Estimated by a model fitted to DFT

film of Nb2Se3(10-1) on CoGa(110) | estimated r²SCAN+rVV10 | work of separation: 1 J/m²
Pm-3m HoHg(100) on Pna21 ZnSiN2(100) | estimated r²SCAN+rVV10 (remark: this method failed a lab check: work of separation) | work of separation: 2.9 J/m²
film of Ir2P(110) on La3TaO7(001) | estimated r²SCAN+rVV10 (remark: this method failed a lab check: work of separation) | work of separation: 1.7 J/m²
P4/mbm Hf3Si2(100) on Fm-3m Ir(110) | estimated r²SCAN+rVV10 | work of separation: 5.9 J/m²
film of IrO2(110) on V(100) | estimated r²SCAN+rVV10 | work of separation: 5.4 J/m²
film of Li(110) on TiRu(100) | estimated r²SCAN+rVV10 | work of separation: 2.6 J/m²
film of InS(101) on ZnGa2O4(111) | estimated r²SCAN+rVV10 | work of separation: 2.1 J/m²
Pm-3m CsCl(110) on P21/m TiS3(001) | estimated r²SCAN+rVV10 | work of separation: 0.3 J/m²
Ti-terminated TiB2(0001)/Pt3Sn(111) interface | estimated r²SCAN+rVV10 (remark: this method has passed no lab check, and failed one on pairs that react) | work of separation: 5.2 J/m²
film of LaTe(100) on CuSe2(001) | estimated r²SCAN+rVV10 | work of separation: 2.1 J/m²
P21212 Pd7Se4(010) on P-3m1 Pr2O2Se(0001) | estimated r²SCAN+rVV10 (remark: this method failed a lab check: work of separation) | work of separation: 1.1 J/m²
Imma BaAg2(011) on Fm-3m Au(110) | estimated r²SCAN+rVV10 | work of separation: 2 J/m²
film of PrCd(110) on AuZn(111) | estimated r²SCAN+rVV10 | work of separation: 2.4 J/m²
film of Mo(111) on NiSb(0001) | estimated r²SCAN+rVV10 | work of separation: 3.8 J/m²
film of Co2MnSi(111) on ZnWO4(010) | estimated r²SCAN+rVV10 (remark: this method failed a lab check: work of separation) | work of separation: 1.4 J/m²
film of CoAl(110) on KErTe2(10-14) | estimated r²SCAN+rVV10 (remark: this method failed a lab check: work of separation) | work of separation: 1.1 J/m²